Rough figures, taken from calculations and perturbed at random

1. zincblende gallium monoarsenide, diffusion of the Se_As-V_As complex, charge state +2: approximate r2SCAN meta-GGA (remark: The guest and the vacancy have formal charges of one sign, so they may repel, and be kept together only by the definition) barrier to long-range migration in three dimensions 2.43 eV
2. Si [Fd-3m], Ca migration by the interstitial mechanism, diamond-cubic, charge +2: approximate r2SCAN meta-GGA barrier to long-range migration in three dimensions 1.9 eV
3. bixbyite scandium sesquioxide, Mn diffusing interstitially, charge state +2, unpaired electrons: 5: approximate HSE06 hybrid DFT barrier to long-range migration in three dimensions 1.45 eV
4. zincblende zinc monosulfide, N diffusing interstitially, charge state -1: approximate HSE06 hybrid DFT barrier to long-range migration in three dimensions 1.05 eV
5. wurtzite gallium mononitride, Cl diffusing interstitially, charge state -1: approximate HSE06 hybrid DFT E_mig within the (0 0 1) plane 0.84 eV
6. hexagonal boron nitride, Sb diffusing interstitially, charge state -1: approximate HSE06 hybrid DFT (remark: The lowest form's or the saddle's largest moves, in the smaller cell and then in HSE06, add up to over 0.8 Å, so HSE06's value is less sure) E_mig within the (0 0 1) plane 0.06 eV
7. In2O3 [Ia-3], Li migration by the interstitial mechanism, bixbyite, charge +1: approximate HSE06 hybrid DFT barrier to long-range migration in three dimensions 0.71 eV
8. α-quartz germanium(IV) oxide, Cu diffusing interstitially, charge state +2, unpaired electrons: 1: approximate r2SCAN meta-GGA migration barrier along [0 0 1] 0.1 eV
9. bcc wolfram, diffusion of the Re_W-V_W complex: approximate r2SCAN meta-GGA (remark: The final single points moved r2SCAN's barrier by +0.27 eV, so it depends on the k-points, or on which electronic state a run finds) barrier to long-range migration in three dimensions 2 eV
10. tetragonal zirconium(IV) oxide, Cu diffusing interstitially, charge state +1: approximate r2SCAN meta-GGA (remark: r2SCAN's barrier changed by -1.79 eV from the smaller supercell to the larger, so it may not be converged in the cell's size; With this defect the whole of the smaller supercell can distort from the tetragonal structure, and fall in r2SCAN by 0.7 eV; The lowest form's or the saddle's largest moves, in the smaller cell and then in HSE06, add up to over 0.8 Å, so HSE06's value is less sure) barrier to long-range migration in three dimensions 1.79 eV
11. garnet Y3Al5O12, Si diffusing interstitially, charge state +4: approximate r2SCAN meta-GGA barrier to long-range migration in three dimensions 1.75 eV
12. zincblende boron monoarsenide, diffusion of the P_As-V_As complex, charge state -1, unpaired electrons: 2: approximate HSE06 hybrid DFT (remark: In r2SCAN the search met a form with two or more host atoms on other elements' sites, 4.1 eV under the path's top) barrier to long-range migration in three dimensions 6.16 eV
13. SiC [F-43m], N migration by the interstitial mechanism, 3C, charge 0, unpaired electrons: 1: approximate r2SCAN meta-GGA barrier to long-range migration in three dimensions 2.04 eV
14. corundum aluminum(III) oxide, Ag diffusing interstitially, charge state +1: approximate HSE06 hybrid DFT E_mig within the (0 0 1) plane 1.99 eV
15. zincblende zinc monoselenide, Ni diffusing interstitially, charge state +1, unpaired electrons: 1: approximate r2SCAN meta-GGA (remark: The search reached its limit of time before it had tried every likely hop, so a lower path is likelier than usual) barrier to long-range migration in three dimensions 0.05 eV